ML estimates for possibly hypothetical materials (not simulated directly)

compound & space group & method & energy separation between the two lowest conduction bands [eV] \\
\hline
TlP$_3$F$_{18}$ & P-1, No. 2 & ML-r2SCAN+rVV10 & 0.73 \\
RbTl2ZnF5 & Immm & ML-r²SCAN & 0.64 \\
C$_5$H$_8$Br$_6$O & P-1, No. 2 & ML-r2SCAN+rVV10 & 0.05 \\
TlRbSb$_2$Se$_4$ & C2, No. 5 & ML-r2SCAN+rVV10 & 0.48 \\